| Compound | Space group | Case | Method | Remark | Result |
|---|---|---|---|---|---|
| K4LiAlO4 | Pbca, #61 | - | ML-hybrid DFT (HSE06) | - | estimated band gap 4.54 eV |
| P4/mmm CoPt(101) on C2/c BiVO4(110) | - | - | ML-r²SCAN+rVV10 | this method failed a lab check | work of separation 1.04 J/m² |
| Cd3GeO4 | Pmn21, #31 | - | ML-PBEsol+U | without LO-TO splitting | highest zone-center phonon frequency 669 cm⁻¹ |
| AgBiSnSe3 | P21/m, #11 | - | ML-GW (G0W0 from r²SCAN) | - | estimated band gap 1.07 eV |
| In3Pt2Si4 | C2/m, #12 | - | ML-DFT (r2SCAN) | - | plasma frequency 4.63 eV |
| Nb6Te6CO | Immm | - | ML-DFT (r2SCAN) | - | estimated band gap 0.00 eV |
| Ba2NiO3 | P-3m1 | interstitial H | an ML model of the study of a defect (r²SCAN, against HSE06's band edges) | further charges may be stable | defect's formation energy in mid-gap, under the growth that favours it 0.61 eV |
| Ba2CuFeO3Se | P4/nmm, #129 | temperature: 300 K | ML-DFT (r2SCAN) | - | isotopically pure lattice thermal conductivity 2.26 W/(m K) |
| Sr2Ge(001) [Pnma] on a BaTiO3(110) [P4mm] substrate | - | - | ML-r²SCAN+rVV10 | this method failed a lab check | work of separation 1.29 J/m² |
| La2WO6 | Pbca, #61 | - | ML-DFT (r2SCAN) | - | mean linear thermal expansion at 300 K 8.4 ppm/K |
| Al0.625Ga0.375As0.8125P0.1875/InP interface (substrate: GaAs(001)) | - | - | ML-HSE06+SOC | this method failed a lab check | hole barrier from the first layer into the second -0.10 eV |
| pyrochlore terbium ruthenate | - | - | ML-PBEsol+U | - | static dielectric constant 19.9 |
| TaN(110)/single-layer GaTe contact | - | - | ML-r²SCAN+rVV10 with HSE06 band edges | this method failed a lab check | electron barrier 0.66 eV |
| Li2UW2O10 | P-1 | - | ML-HSE06, on the structure from r²SCAN+U | - | electronic permittivity 3.73 |
| Sb5Au | C2/m | (30-1) surface | ML-DFT (r2SCAN) | - | work function 4.45 eV |
| Ga15Ge7As34Se44 glass (at.%) | - | - | ML-r²SCAN+D3 | a learned potential made the glass | formation energy -0.20 eV/atom |